Machine-learning estimates, not calculations

film of Pd13Te3(111) on hexagonal CdSe(0001)B by surrogate r2SCAN+rVV10 (remark: this method failed a lab check: work of separation) -> work of separation W_sep 1.8 J m⁻²
film of MnIr(101) on fcc Co(110) by surrogate r2SCAN+rVV10 -> work of separation W_sep 4.3 J m⁻²
film of In(101) on Ti2Se(010) by surrogate r2SCAN+rVV10 -> work of separation W_sep 2.1 J m⁻²
film of ThNi2(10-11) on Al(100) by surrogate r2SCAN+rVV10 -> work of separation W_sep 3 J m⁻²
film of NbRh3(110) on NiGe(101) by surrogate r2SCAN+rVV10 -> work of separation W_sep 4.1 J m⁻²
Co(0001) on top of B-terminated NbB2(0001) (aluminium diboride structure) by surrogate r2SCAN+rVV10 (remark: this method has passed no lab check, and failed one on pairs that react) -> work of separation W_sep 4.7 J m⁻²
film of tetragonal MoO2(100) on Ba2Nb5O9(001) by surrogate r2SCAN+rVV10 -> work of separation W_sep 1.9 J m⁻²
film of Sr2Sn(100) on HfO2(010) (Pbca) by surrogate r2SCAN+rVV10 -> work of separation W_sep 1.3 J m⁻²